Properties predicted by machine learning for possibly hypothetical materials (not simulated directly).

At the ML-r2SCAN shifted to the HSE06 gap level, tetragonal ScTaN$_2$Se (#107) shows a direct-transition absorption onset at α = 1 × 10⁴ cm⁻¹ of 1.84 eV. At the ML-r2SCAN shifted to the HSE06 gap level, orthorhombic SrPtP$_2$O$_7$ (#62) shows a direct-transition absorption onset at α = 1 × 10⁴ cm⁻¹ of 3.67 eV. According to ML-r2SCAN+rVV10 shifted to the HSE06 gap, monoclinic N$_{12}$H$_{16}$B$_2$Al (#14) has a direct-transition absorption onset at α = 1 × 10⁴ cm⁻¹ of 5.26 eV. According to ML-r2SCAN+rVV10 shifted to the HSE06 gap, monoclinic K(NH$_3$)$_2$Br (#15) has a direct-transition absorption onset at α = 1 × 10⁴ cm⁻¹ of 5.55 eV. According to ML-r2SCAN+rVV10 shifted to the HSE06 gap, KTePd2Se3S4 (P1) has a direct-transition absorption onset at α = 1 × 10⁴ cm⁻¹ of 1.36 eV. At the ML-r2SCAN shifted to the HSE06 gap level, orthorhombic SrH$_2$TiS$_4$ (#23) shows a direct-transition absorption onset at α = 1 × 10⁴ cm⁻¹ of 2.52 eV. According to ML-r2SCAN+rVV10 shifted to the HSE06 gap, triclinic LaMgB$_4$H$_{18}$ (#1) has a direct-transition absorption onset at α = 1 × 10⁴ cm⁻¹ of 5.51 eV. At the ML-r2SCAN shifted to the HSE06 gap level, triclinic Sb$_2$As$_3$P$_3$O$_{18}$ (#2) shows a direct-transition absorption onset at α = 1 × 10⁴ cm⁻¹ of 5.24 eV. According to ML-r2SCAN+rVV10 shifted to the HSE06 gap, triclinic C$_6$H$_{17}$Cl$_2$N$_3$O$_5$Pt (#2) has a direct-transition absorption onset at α = 1 × 10⁴ cm⁻¹ of 4.39 eV. According to ML-r2SCAN+rVV10 shifted to the HSE06 gap, monoclinic C$_4$H$_3$CuI$_2$Si$_2$ (#14) has a direct-transition absorption onset at α = 1 × 10⁴ cm⁻¹ of 3.15 eV. According to ML-r2SCAN+rVV10 shifted to the HSE06 gap, monoclinic C$_{12}$H$_{22}$O$_2$ (#4) has a direct-transition absorption onset at α = 1 × 10⁴ cm⁻¹ of 6.22 eV. According to ML-r2SCAN shifted to the HSE06 gap, monoclinic SrZr$_2$F$_{10}$ (#15) has a direct-transition absorption onset at α = 1 × 10⁴ cm⁻¹ of 8.52 eV. At the ML-r2SCAN+rVV10 shifted to the HSE06 gap level, monoclinic TlFePt$_2$Se$_7$ (#5) shows a direct-transition absorption onset at α = 1 × 10⁴ cm⁻¹ of 0.98 eV. At the ML-r2SCAN shifted to the HSE06 gap level, Li2PaPtIO9 (P-31c) shows a direct-transition absorption onset at α = 1 × 10⁴ cm⁻¹ of 3.84 eV. At the ML-r2SCAN+U shifted to the HSE06 gap level, trigonal Mn$_4$Sb$_2$O$_9$ (#165) shows a direct-transition absorption onset at α = 1 × 10⁴ cm⁻¹ of 3.16 eV. At the ML-r2SCAN shifted to the HSE06 gap level, Gd3RhO6 (R-3) shows a direct-transition absorption onset at α = 1 × 10⁴ cm⁻¹ of 3.65 eV. At the ML-r2SCAN shifted to the HSE06 gap level, monoclinic SrCaMn$_2$O$_6$ (#11) shows a direct-transition absorption onset at α = 1 × 10⁴ cm⁻¹ of 2.40 eV. At the ML-r2SCAN+rVV10 shifted to the HSE06 gap level, RbAgLu2Cl8 (P-3) shows a direct-transition absorption onset at α = 1 × 10⁴ cm⁻¹ of 5.59 eV. According to ML-r2SCAN shifted to the HSE06 gap, rhombohedral Ba$_6$HoSc(BO$_3$)$_6$ (#148) has a direct-transition absorption onset at α = 1 × 10⁴ cm⁻¹ of 6.55 eV. According to ML-r2SCAN+rVV10 shifted to the HSE06 gap, tetragonal Ca$_3$PbBr$_4$F$_4$ (#99) has a direct-transition absorption onset at α = 1 × 10⁴ cm⁻¹ of 5.13 eV. According to ML-r2SCAN shifted to the HSE06 gap with spin–orbit coupling, rhombohedral K$_4$PbCl$_6$ (#167) has a direct-transition absorption onset at α = 1 × 10⁴ cm⁻¹ of 4.53 eV. At the ML-r2SCAN+rVV10 shifted to the HSE06 gap level, InYS3 (P21/m) shows a direct-transition absorption onset at α = 1 × 10⁴ cm⁻¹ of 3.14 eV. According to ML-r2SCAN shifted to the HSE06 gap, monoclinic CaSnP$_2$ (#15) has a direct-transition absorption onset at α = 1 × 10⁴ cm⁻¹ of 1.73 eV. According to ML-r2SCAN shifted to the HSE06 gap, monoclinic SrAgBiSe$_3$ (#12) has a direct-transition absorption onset at α = 1 × 10⁴ cm⁻¹ of 1.68 eV. At the ML-r2SCAN shifted to the HSE06 gap level, MnPdF5 (C2/c) shows a direct-transition absorption onset at α = 1 × 10⁴ cm⁻¹ of 2.23 eV. According to ML-r2SCAN shifted to the HSE06 gap, KGd(NO3)Cl3 (P21/c) has a direct-transition absorption onset at α = 1 × 10⁴ cm⁻¹ of 5.33 eV. According to ML-r2SCAN+rVV10 shifted to the HSE06 gap, monoclinic Cs$_5$KTe$_4$H$_2$Pd$_3$ (#15) has a direct-transition absorption onset at α = 1 × 10⁴ cm⁻¹ of 1.95 eV. According to ML-r2SCAN shifted to the HSE06 gap, In(SH)Se (Cmc21) has a direct-transition absorption onset at α = 1 × 10⁴ cm⁻¹ of 2.29 eV. According to ML-r2SCAN shifted to the HSE06 gap, orthorhombic Pb$_3$(Al$_3$O$_7$)(NO$_3$) (#62) has a direct-transition absorption onset at α = 1 × 10⁴ cm⁻¹ of 4.01 eV. At the ML-r2SCAN+rVV10 shifted to the HSE06 gap level, triclinic C$_{19}$H$_{15}$NO$_4$ (#2) shows a direct-transition absorption onset at α = 1 × 10⁴ cm⁻¹ of 3.20 eV. At the ML-r2SCAN+rVV10 shifted to the HSE06 gap level, cubic Cs$_2$RbTlCl$_6$ (#225) shows a direct-transition absorption onset at α = 1 × 10⁴ cm⁻¹ of 4.22 eV. At the ML-r2SCAN shifted to the HSE06 gap level, rhombohedral Ba$_2$CuWO$_6$ (#148) shows a direct-transition absorption onset at α = 1 × 10⁴ cm⁻¹ of 3.52 eV.